Estimated by a model fitted to DFT

crystal	method	remark	interface separation energy [J m-2]
orthorhombic Ag3PS4(010) with a tetragonal Cr5B3(112) overlayer	estimated r2SCAN+rVV10	this method failed a lab check: work of separation	3.03
orthorhombic MoP2(111) with a TiSi2(111) (Fddd) overlayer	estimated r2SCAN+rVV10	-	2.55